A fitted model's guesses for possibly hypothetical materials

We ran ML-r²SCAN on Hg4Sn12Ga3Zn12VSr8 in P1 and found that its permittivity at 633 nm (ε2) is 27.3.
When Ir2Nb5 in C2/c is calculated with ML-r²SCAN, the permittivity at 633 nm (ε2) is 34.2.
When Ba2NiP2 in C2/m is calculated with ML-r²SCAN+rVV10, the permittivity at 633 nm (ε2) is 9.0.
We ran ML-r²SCAN on Ag2EuSrS2F2 in P4mm and found that its permittivity at 633 nm (ε2) is 0.3.
When Hf10Mg14Ga5Ir in P-3m1 is calculated with ML-r²SCAN, the permittivity at 633 nm (ε2) is 23.6.
We ran ML-r²SCAN on La2MgZn3Ga4 in P-4m2 and found that its permittivity at 633 nm (ε2) is 25.2.
We ran ML-r²SCAN on SnRu4Sc5 in P4/mmm and found that its permittivity at 633 nm (ε2) is 15.7.
When Y3RhTi3Si2 in P-62m is calculated with ML-r²SCAN, the permittivity at 633 nm (ε2) is 16.5.
We ran ML-r²SCAN on Hf3AlB4 in Pmmm and found that its permittivity at 633 nm (ε2) is 19.5.
We ran ML-r²SCAN on Ga2Mn9Ca in P4/mmm and found that its permittivity at 633 nm (ε2) is 16.8.
When SrAgSi in P-62m is calculated with ML-r²SCAN, the permittivity at 633 nm (ε2) is 13.7.
When ZnBa in P6_3/mmc is calculated with ML-r²SCAN, the permittivity at 633 nm (ε2) is 8.9.